Machine-learning estimates, not calculations

formula; symmetry; system; method; result
wurtzite AlN; P63mc; Li replacing an Al atom paired with substitutional Ta on the Al sublattice; ML-HSE06; energy released by the reaction Li_Al(-2) + Ta_Al(+2) → Li_Al–Ta_Al(0) 2.36 eV
anatase TiO2; -; Co_i-Li_i complex; ML-HSE06; charge-conserving binding energy for Co_i(+3) + Li_i(+1) → Co_i–Li_i(+4) -0.13 eV
monoclinic ZrO2; P21/c; Ca on Zr's site next to interstitial Cr; estimated HSE06; binding energy evaluated at the host's own trapped hole's level 0.47 eV
tetragonal SrTiO3; I4/mcm; single F atom replacing O directly beside a single B atom replacing Ti; surrogate HSE06; E_B (neutral) 3.05 eV
α-quartz SiO2; -; nearest-neighbor pair of scandium in place of one silicon atom and a Mg_Si substitution; ML-predicted HSE06; pair binding energy at total charge -3 -1.95 eV
4H-SiC; P63mc; Ti atom occupying a Si site beside Cl replacing a C atom; estimated HSE06; binding energy (positive if they attract) (Cl_C(+3) + Ti_Si(0) → Cl_C–Ti_Si(+3)) 0.95 eV
silicon; -; N_i-Si_i pair; ML-predicted HSE06; neutral binding energy 3.02 eV
fluorite CeO2; -; Ga_Ce-Co_i complex; ML-estimated HSE06; binding energy of the pair in charge state -1 1.2 eV
alpha-quartz GeO2; P3121; Cu on Ge's site next to S on O's site; surrogate HSE06; binding energy for Cu_Ge(-1) + S_O(+1) → Cu_Ge–S_O(0) 3.41 eV
bulk 2H-WSe2; -; Li interstitial directly beside one Mo atom in place of a host W atom; surrogate HSE06; pair binding energy (Mo_W(0) + Li_i(+1) → Mo_W–Li_i(+1)) -0.12 eV
wurtzite GaN; -; Fe_Ga-Se_N pair; ML-estimated HSE06; binding energy for E_F pinned at mid-gap 0.14 eV
C; Fd-3m; Lu_C-O_i pair; surrogate HSE06; complex binding energy for total charge -3 0.59 eV